Surrogate-model predictions

P-31c Ti$_3$O(0001) with a Fm-3m Co$_2$MnSi(111) overlayer was studied in ML-estimated r2SCAN+rVV10, where its work of separation W$_{sep}$ equals 4.8 J/m². Pnma MgB4(100) on P63mc CdSe(10-10) was studied in ML-estimated r2SCAN+rVV10, where its work of separation W$_{sep}$ equals 1 J/m².